Predictions of a model fitted to DFT.

[ML-r²SCAN+rVV10 with HSE06 band edges] Fm-3m Xe(100) on Fm-3m NaF(100): valence offset (film less substrate) = 0.38 eV